Crystal	Symmetry	Case	Method	Remark	Result
cubic Ba2Ru3O9	I23, cubic	-	ML-r2SCAN	-	magnitude of the spin polarization at the Fermi level 2 %
MgNbI6	C2/m	-	ML-r2SCAN	-	band gap pressure coefficient -63 meV/GPa
orthorhombic TiPd3Cu	Cmcm, orthorhombic	-	ML-r2SCAN	-	maximum phonon gap 1 cm^-1
Y5ZrCo6	Cmmm	-	ML-r2SCAN	-	largest sphere-integrated spin magnetic moment 1.4 μ_B
Mn9Si2Ge4	Pnma	-	ML-r2SCAN	-	atomization energy per atom with SOC 3.8 eV atom⁻¹
La4In16Re2BAu2	Immm	-	ML-r2SCAN	-	electronic DOS at the Fermi energy 0.36 per eV per atom
amorphous Sn86Zn7S7 oxide	-	-	ML-r2SCAN+rVV10	a learned potential made the glass	average cation coordination number 5.7
triclinic CsH3V4O12	P1, triclinic	-	ML-r2SCAN	-	conduction-band density-of-states effective mass 8 m0
RbBiSe2	R-3m	neutral Se vacancy	ML-r2SCANh	-	vacancy-induced Δμ_tot 0.00 μ_B
monoclinic Hf2Mg3BeCd2Sn4O18	C2/c, monoclinic	(110) face, from the bulk band edges	ML-HSE06	-	EA 3.6 eV
InTe	P63/mmc	neutral In vacancy	ML-LDA	-	vacancy-induced Δμ_tot 0.00 μ_B
SnGe2BiPd	Cmc21	-	ML-r2SCAN	-	spectral width of the hyperbolic regime 0.00 eV
monoclinic Ga2Co9Te4O22	C2/c, monoclinic	calculated at 300 K	ML-r2SCAN+U	-	heat-capacity-weighted mean anharmonic linewidth relative to frequency (%) 2.1
orthorhombic Ru2VIr3	Pmma, orthorhombic	-	ML-r2SCAN	-	ratio of bulk to shear moduli (K/G) 1.7
monoclinic ZrF3Ga9	C2/m, monoclinic	-	ML-r2SCAN	-	bare conduction-electron plasma energy Ep 3.6 eV
trigonal SnGeSi2	P-3, trigonal	-	ML-r2SCAN	-	total magnetic moment per atom 0.00 μB per atom